Surrogate-model predictions

Task: estimate the ML-predicted HSE06 result for a nearest-neighbor pair of Li in place of one Be atom and La replacing a Be atom in wurtzite BeO.
Answer: Fermi-level-dependent binding energy at mid-gap 0.75 eV

Task: estimate the ML-estimated HSE06 result for the 1NN complex of a single Be interstitial with Na at a site normally held by Si in β-Si3N4.
Answer: binding energy when E_F lies at the conduction band's bottom 0.27 eV

Task: estimate the estimated HSE06 result for Re on Ga's site next to interstitial C in β-Ga2O3.
Answer: charge-conserving binding energy for Re_Ga(+2) + C_i(+1) → Re_Ga–C_i(+3) -0.79 eV

Q: What does ML-predicted HSE06 give for one Fe atom in place of a host Hf atom with the F interstitial as its nearest neighbour in monoclinic HfO2?
A: The complex binding energy, Fe_Hf(-1) + F_i(-1) → Fe_Hf–F_i(-2) is -0.05 eV.

Q: What does ML-predicted HSE06 give for a vacancy on the Mg sublattice immediately neighbouring Nb substituting for Mg in rock-salt MgO?
A: The complex binding energy with E_F at the conduction band's bottom is 0.29 eV.

Task: estimate the estimated HSE06 result for the Na_i-Si_i complex in silicon.
Answer: binding energy for Na_i(+1) + Si_i(-1) + e⁻ → Na_i–Si_i(-1) 1.23 eV

Task: estimate the ML-HSE06 result for substitutional Ge on the Si site as a nearest neighbour of O on the Si sublattice in 4H-SiC.
Answer: defect-pair binding energy for Ge_Si(0) + O_Si(+2) → Ge_Si–O_Si(+2) 0.06 eV

Q: What does ML-predicted HSE06 give for Na occupying one Ti site with Ag substituting for Ti as its nearest neighbour in tetragonal SrTiO3?
A: The energy gain upon Ag_Ti(-3) + Na_Ti(-3) → Ag_Ti–Na_Ti(-6) is -0.56 eV.

Q: What does ML-estimated HSE06 give for P at a Ge site paired with a Cl_i interstitial in diamond-cubic Ge in Fd-3m?
A: The binding energy with the Fermi level at the conduction band's bottom is 0.68 eV.

Q: What does ML-predicted HSE06 give for a complex of Ge at a Si site and a Na_Si substitution in α-quartz SiO2 in P3221?
A: The binding energy when E_F lies at the valence band's top is 0.44 eV.

Task: estimate the ML-predicted HSE06 result for a complex of the Na-on-Zn substitution and Y at a site normally held by Zn at nearest-neighbour separation in zinc-blende ZnTe.
Answer: binding energy (positive if they attract) (Fermi level at the valence band's top) 0.33 eV